Estimated by a model fitted to DFT

When the V3Sb (100) [Pm-3n]/Ag (111) [Fm-3m] interface is calculated with ML-r2SCAN+rVV10, the work of separation is 2.22 J m⁻².
We ran ML-r2SCAN+rVV10 on α-cristobalite-structured SiO2 (001) with a Mo (110) overlayer (remark: this method failed a lab check: a work of adhesion's change between two substrates) and found that its work of separation is 2.4 J m⁻².